{"compound": "GaAs/In0.1875Al0.1875Ga0.625As0.75Sb0.25 on GaAs(001)", "method": "ML-HSE06 + SOC", "remark": "this method failed a lab check", "valence-band edge of the first layer above that of the second layer [eV]": -0.37}
{"compound": "InAs/In0.25Al0.75As0.125Sb0.875 heterojunction, coherently strained to (001)-oriented InP", "method": "ML-HSE06 + SOC", "remark": "this method failed a lab check", "valence-band edge of the first layer above that of the second layer [eV]": -0.42}
{"compound": "In0.125Al0.6875Ga0.1875N/AlxGa1−xN (x = 0.5) heterojunction, coherently strained to (0001)-oriented GaN", "method": "ML-HSE06 + SOC", "remark": "this method failed a lab check", "valence-band edge of the first layer above that of the second layer [eV]": -0.02}
{"compound": "In0.375Al0.625Sb/AlSb on GaP0.1875Sb0.8125(110)", "method": "ML-HSE06 + SOC", "remark": "this method failed a lab check", "valence-band edge of the first layer above that of the second layer [eV]": 0.32}
{"compound": "InxGa1−xAs (x = 0.375)/MgSe heterojunction, coherently strained to (001)-oriented InP", "method": "ML-HSE06 + SOC", "remark": "this method failed a lab check", "valence-band edge of the first layer above that of the second layer [eV]": 1.87}
{"compound": "GaAs1−xPx (x = 0.5)/GaP heterojunction, coherently strained to (001)-oriented GaP", "method": "ML-HSE06 + SOC", "remark": "this method failed a lab check", "valence-band edge of the first layer above that of the second layer [eV]": 0.40}
{"compound": "AlxGa1−xAs (x = 0.0625)/AlxGa1−xAs (x = 0.1875) heterojunction, coherently strained to (001)-oriented GaP", "method": "ML-HSE06 + SOC", "remark": "this method failed a lab check", "valence-band edge of the first layer above that of the second layer [eV]": 0.08}
{"compound": "In0.125Al0.5Ga0.375N/Al0.3125Ga0.6875N on Al0.25Ga0.75N(0001)", "method": "ML-HSE06 + SOC", "remark": "this method failed a lab check", "valence-band edge of the first layer above that of the second layer [eV]": 0.06}
{"compound": "InAs/In0.5Ga0.5Sb on Al0.125Ga0.875Sb(001)", "method": "ML-HSE06 + SOC", "remark": "this method failed a lab check", "valence-band edge of the first layer above that of the second layer [eV]": -0.73}
{"compound": "InxGa1−xAs (x = 0.875)/In0.625Al0.125Ga0.25As heterojunction, coherently strained to (001)-oriented In0.75Al0.25As", "method": "ML-HSE06 + SOC", "remark": "this method failed a lab check", "valence-band edge of the first layer above that of the second layer [eV]": 0.08}
{"compound": "GaAs1−xPx (x = 0.5625)/In0.1875Al0.3125Ga0.5Sb heterojunction, coherently strained to (001)-oriented GaAs", "method": "ML-HSE06 + SOC", "remark": "this method failed a lab check", "valence-band edge of the first layer above that of the second layer [eV]": -1.20}
{"compound": "AlxGa1−xAs (x = 0.5625)/AlxGa1−xP (x = 0.8125) heterojunction, coherently strained to (001)-oriented GaAs", "method": "ML-HSE06 + SOC", "remark": "this method failed a lab check", "valence-band edge of the first layer above that of the second layer [eV]": 0.48}
{"compound": "ZnxCd1−xSe (x = 0.6875)/HgxZn1−xS (x = 0.375) heterojunction, coherently strained to (001)-oriented GaAs", "method": "ML-HSE06 + SOC", "remark": "this method failed a lab check", "valence-band edge of the first layer above that of the second layer [eV]": 0.37}
{"compound": "Ge/MgS1−xSex (x = 0.8125) heterojunction, coherently strained to (001)-oriented Ge", "method": "ML-HSE06 + SOC", "remark": "this method failed a lab check", "valence-band edge of the first layer above that of the second layer [eV]": 2.26}
{"compound": "InxAl1−xAs (x = 0.5)/InxAl1−xAs (x = 0.875) heterojunction, coherently strained to (001)-oriented InP", "method": "ML-HSE06 + SOC", "remark": "this method failed a lab check", "valence-band edge of the first layer above that of the second layer [eV]": -0.31}
{"compound": "In0.375Al0.625As0.4375Sb0.5625/In0.375Al0.625As on GaSb(001)", "method": "ML-HSE06 + SOC", "remark": "this method failed a lab check", "valence-band edge of the first layer above that of the second layer [eV]": 0.24}
{"compound": "In0.1875Ga0.8125As0.3125Sb0.6875/Zn0.25Cd0.3125Mg0.4375S0.75Se0.25 heterojunction, coherently strained to (001)-oriented InP", "method": "ML-HSE06 + SOC", "remark": "this method failed a lab check", "valence-band edge of the first layer above that of the second layer [eV]": 2.15}
{"compound": "Si1−xGex (x = 0.15625)/Si1−xGex (x = 0.0625) heterojunction, coherently strained to (001)-oriented Si0.5Ge0.5", "method": "ML-HSE06 + SOC", "remark": "this method failed a lab check", "valence-band edge of the first layer above that of the second layer [eV]": 0.05}
{"compound": "In0.1875Al0.5625Ga0.25Sb/AlxGa1−xSb (x = 0.6875) heterojunction, coherently strained to (001)-oriented GaSb", "method": "ML-HSE06 + SOC", "remark": "this method failed a lab check", "valence-band edge of the first layer above that of the second layer [eV]": 0.12}
{"compound": "GaAs1−xSbx (x = 0.1875)/In0.1875Al0.8125P0.875Sb0.125 heterojunction, coherently strained to (110)-oriented InP", "method": "ML-HSE06 + SOC", "remark": "this method failed a lab check", "valence-band edge of the first layer above that of the second layer [eV]": 0.60}
{"compound": "InxGa1−xAs (x = 0.0625)/AlxGa1−xP (x = 0.125) heterojunction, coherently strained to (001)-oriented GaAs0.1875P0.8125", "method": "ML-HSE06 + SOC", "remark": "this method failed a lab check", "valence-band edge of the first layer above that of the second layer [eV]": 0.77}
{"compound": "GaAs1−xSbx (x = 0.4375)/InxAl1−xAs (x = 0.8125) heterojunction, coherently strained to (001)-oriented InP", "method": "ML-HSE06 + SOC", "remark": "this method failed a lab check", "valence-band edge of the first layer above that of the second layer [eV]": 0.37}
{"compound": "In0.375Al0.375Ga0.25As0.8125P0.1875/ZnS0.1875Te0.8125 on InP(001)", "method": "ML-HSE06 + SOC", "remark": "this method failed a lab check", "valence-band edge of the first layer above that of the second layer [eV]": -0.08}
{"compound": "InAs1−xPx (x = 0.625)/In0.0625Al0.875Ga0.0625As heterojunction, coherently strained to (001)-oriented GaSb", "method": "ML-HSE06 + SOC", "remark": "this method failed a lab check", "valence-band edge of the first layer above that of the second layer [eV]": -0.02}